Machine-learning estimates (not simulated directly)

When K2Mn3Se4 (P2/c) is calculated with ML-r2SCAN, the log-log slope of magnetic moment versus volume is 0.16.